These calculated values have been blurred a little, so none is exact

At the approximate DFT-HSE06 level, a pair made of La at the Hf position and an O vacancy defect in HfZrO4 (Pc, #7) (alloy with ordered site occupancy) shows a pairing energy ((La_Hf–v_O) (q = -1) formed from La_Hf (q = -1) + v_O (q = 0), energy released on pairing) of 0.46 eV.
According to approximate DFT-HSE06, a pair made of Si at the Ga position and an O vacancy defect in beta-Ga2O3 has a pairing energy (neutral defects, energy released on pairing) of -1.17 eV.
According to approximate DFT-HSE06, Zn on Al's site next to a vacancy of N in wurtzite AlN (P63mc) has a charge-state transition level (+1/0) referenced to the VBM of 1.46 eV.
According to approximate DFT-HSE06, a pair made of Zn at the In position and a P vacancy defect in zinc-blende InP has a pairing energy (Fermi energy at mid-gap, energy released on pairing) of 0.8 eV.
At the approximate DFT-HSE06 level, diffusion of interstitial Sn in rhombohedral LaAlO3 (q = +4) (remark: In r2SCAN a form with the displaced host atom further from the guest, or the host further rearranged, lies up to 0.5 eV below the lowest compact form) shows a migration barrier for 3D diffusion of 3.56 eV.
According to approximate DFT-HSE06, Sn on In's site next to interstitial F in InGaZnO4 (P2/m) (an ordered alloy) (remark: Sn_In–F_i(0) is lower with its parts further apart; Sn_In–F_i can rearrange into a lower defect; F_i can rearrange into a lower defect) has a pairing energy (neutral defects, energy released on pairing) of 1.91 eV.
At the approximate DFT-HSE06 level, a pair made of B at the Si position and Hf at the Si position in alpha-quartz SiO2 (remark: the host may rearrange around B_Si–Hf_Si(+1)) shows a charge-state transition level (+1/0) referenced to the VBM of 0.05 eV.
According to approximate DFT-HSE06, a pair made of Sn at the Hf position and an O vacancy defect in monoclinic HfO2 has a pairing energy ((Sn_Hf–v_O) (q = +2) formed from Sn_Hf (q = 0) + v_O (q = +2), energy released on pairing) of 0.55 eV.
According to approximate DFT-HSE06, a pair made of Ca at the Y position and Zr at the Y position in cubic Y2O3 (Ia-3, #206) has a charge-state transition level (+1/0) referenced to the VBM of 0.61 eV.
At the approximate DFT-HSE06 level, a pair made of Be at the Al position and an Al vacancy defect in zinc-blende AlAs (F-43m, #216) (remark: Be_Al–v_Al can rearrange into a lower defect) shows a charge-state transition level (-3/-4) under the CBM of -0.22 eV.
According to approximate DFT-HSE06, F on O's site next to Si on In's site in bixbyite In2O3 (Ia-3) has a pairing energy ((F_O–Si_In) (q = +2) formed from F_O (q = +1) + Si_In (q = +1), energy released on pairing) of -0.16 eV.
At the approximate DFT-HSE06 level, a pair made of Be at the Ga position and Si at the As position in zinc-blende GaAs shows a pairing energy (neutral defects, energy released on pairing) of 0.06 eV.
According to approximate DFT-HSE06, a pair made of substitutional Zn and the C interstitial in diamond cubic Si (remark: Zn_Si–C_i(0) can rearrange into a lower defect; Zn_Si–C_i(0) has rearranged away from the named sites; the host may rearrange around Zn_Si–C_i(0); Zn_Si–C_i can rearrange into a lower defect) has a pairing energy ((Zn_Si–C_i) (q = 0) formed from Zn_Si (q = -1) + C_i (q = +1), energy released on pairing) of 1.64 eV.
At the approximate DFT-HSE06 level, a pair made of F at the O position and the H interstitial in monoclinic ZrO2 (P21/c, #14) shows a pairing energy ((F_O–H_i) (q = 0) formed from F_O (q = +1) + H_i (q = -1), energy released on pairing) of 0.59 eV.
According to approximate DFT-HSE06, a pair made of Be at the Ga position and a Ga vacancy defect in α-GaN (remark: Be_Ga–v_Ga(0) can rearrange into a lower defect; Be_Ga–v_Ga can rearrange into a lower defect) has a charge-state transition level (0/-1) referenced to the VBM of 0.8 eV.
According to approximate DFT-HSE06, a pair made of F at the O position and Si at the Ge position in argutite (GeO2) has a pairing energy ((F_O–Si_Ge) (q = +1) formed from F_O (q = +1) + Si_Ge (q = 0), energy released on pairing) of 0.74 eV.
According to approximate DFT-HSE06, a pair made of a N-on-O antisite defect and an O vacancy defect in sinoite (Si2N2O) has a charge-state transition level (+2/+1) referenced to the VBM of 0.78 eV.
According to approximate DFT-HSE06, diffusion of interstitial Ti in garnet Y3Al5O12 (q = +2, unpaired electrons: 2) has a migration barrier for 3D diffusion of 0.54 eV.
At the approximate DFT-HSE06 level, a pair made of F at the O position and F at the O position in wurtzite BeO (P63mc, #186) shows a pairing energy ((F_O–F_O) (q = +2) formed from F_O (q = +1) + F_O (q = +1), energy released on pairing) of -0.61 eV.
At the approximate DFT-r2SCAN level, diffusion of interstitial vanadium in rutile TiO2 (q = +5) (remark: In r2SCAN a form with the displaced host atom further from the guest, or the host further rearranged, lies up to 0.3 eV below the lowest compact form) shows a migration barrier height along [0 0 1] of 0.35 eV.
According to approximate DFT-HSE06, the H interstitial in 3C-SiC (F-43m, #216) has a charge-state transition level (+1/-1) referenced to the VBM of 1.35 eV.
At the approximate DFT-HSE06 level, a pair made of F at the O position and Hf at the Al position in α-Al2O3 (R-3c, #167) shows a pairing energy (neutral defects, energy released on pairing) of 2.22 eV.
According to approximate DFT-HSE06, a pair made of Mg at the B position and O at the N position in c-BN has a pairing energy (Fermi energy at the conduction band edge, energy released on pairing) of 1.44 eV.
According to approximate DFT-HSE06, a pair made of a Te vacancy defect and a Te vacancy defect in zinc-blende CdTe has a pairing energy ((v_Te–v_Te) (q = +2) formed from v_Te (q = 0) + v_Te (q = +2), energy released on pairing) of 0.84 eV.
At the approximate DFT-HSE06 level, a pair made of P at the S position and a Mo vacancy defect in molybdenite (MoS2) (P63/mmc, #194) (remark: P_S–v_Mo(0) can rearrange into a lower defect; P_S–v_Mo(-1) can rearrange into a lower defect; P_S–v_Mo can rearrange into a lower defect) shows a charge-state transition level (0/-1) referenced to the VBM of 0.51 eV.
At the approximate DFT-r2SCAN level, diffusion of interstitial P in β-Si3N4 (q = +1) shows a migration barrier height along [0 0 1] of 0.09 eV.
At the approximate DFT-r2SCAN level, Ti-vacancy-assisted migration of Ti-site In in C54 TiSi2 shows a migration barrier height along [1 0 1] of 3.96 eV.
At the approximate DFT-r2SCAN level, Se-vacancy-assisted migration of Se-site N in bulk 2H-WSe2 (q = +1) shows an E_m in the (0 0 1) plane of 3.52 eV.
At the approximate DFT-HSE06 level, a pair made of a Si vacancy defect and the F interstitial in zinc-blende SiGe (alloy with ordered site occupancy) (remark: v_Si–F_i(+1) can rearrange into a lower defect; v_Si–F_i(0) can rearrange into a lower defect) shows a charge-state transition level (+1/0) referenced to the VBM of 0.13 eV.
According to approximate DFT-HSE06, a pair made of substitutional N and a C self-interstitial in diamond (C) has a pairing energy ((N_C–C_i) (q = 0) formed from N_C (q = 0) + C_i (q = 0), energy released on pairing) of 5.92 eV.
According to approximate DFT-r2SCAN, Zn migration by the interstitial mechanism in CaF2 (Fm-3m) (fluorite-type, charge 0) has a migration barrier for 3D diffusion of 1.56 eV.
According to approximate DFT-HSE06, a pair made of Ti at the Mg position and the H interstitial in MgO (Fm-3m, #225) has a charge-state transition level (+2/+1) referenced to the VBM of 3.58 eV.